Machine-learning estimates, not calculations

Task: estimate the ML-HSE06 result for an interstitial Cr atom as a nearest neighbour of the Ga-on-Si substitution in alpha-quartz SiO2 [P3221].
Answer: binding energy (positive if they attract) (between neutral defects) 4.94 eV

Task: estimate the ML-predicted HSE06 result for a Cr atom occupying a Si site paired with In in place of one Si atom in 4H-SiC.
Answer: binding energy with the Fermi level at the valence band's top 0.66 eV

Task: estimate the ML-predicted HSE06 result for Ga occupying one Zr site directly beside a single In atom replacing Zr in m-ZrO2.
Answer: binding energy for Ga_Zr(0) + In_Zr(0) → Ga_Zr–In_Zr(0) 1.36 eV

Q: What does ML-predicted HSE06 give for a complex of Mg at a site normally held by Hf and one Te atom in place of a host O atom at nearest-neighbour separation in monoclinic HfO2 [P21/c]?
A: The binding energy (positive if they attract) (Mg_Hf(0) + Te_O(+4) → Mg_Hf–Te_O(+4)) is 4.47 eV.

Q: What does ML-predicted HSE06 give for an In_Ga substitution beside an I_N substitution in wurtzite GaN?
A: The binding energy of the neutral pair is 0.14 eV.

Q: What does surrogate HSE06 give for the 1NN complex of the As_Ge substitutional defect with Zn at a site normally held by Ge in diamond-cubic Ge?
A: The association energy for As_Ge(+1) + Zn_Ge(-2) → As_Ge–Zn_Ge(-1) is 0.87 eV.

Q: What does ML-HSE06 give for Ag substituting for Si paired with Al in place of one Si atom in diamond cubic Si [Fd-3m]?
A: The energy lowering upon pairing, Ag_Si(+1) + Al_Si(-1) → Ag_Si–Al_Si(0) is 1.21 eV.

Task: estimate the estimated HSE06 result for a complex of tantalum in place of one lanthanum atom and substitutional zirconium on the lanthanum sublattice in hexagonal La2O3 [P-3m1].
Answer: binding energy (positive if they attract) (Ta_La(+2) + Zr_La(+1) → Ta_La–Zr_La(+3)) 0.26 eV

Task: estimate the ML-HSE06 result for Mg on Al's site next to interstitial O in wurtzite AlN.
Answer: defect-pair binding energy for Mg_Al(-1) + O_i(-2) → Mg_Al–O_i(-3) -0.73 eV

Task: estimate the ML-predicted HSE06 result for Mg in place of one Al atom next to Sc replacing an Al atom in α-Al2O3 [R-3c].
Answer: binding energy (positive if they attract) (Mg_Al(+1) + Sc_Al(+1) → Mg_Al–Sc_Al(+2)) 0.1 eV

Task: estimate the estimated HSE06 result for a Ti_In substitution beside a Cl_O substitution in bixbyite In2O3 [Ia-3].
Answer: binding energy when E_F lies at the conduction band's bottom -0.38 eV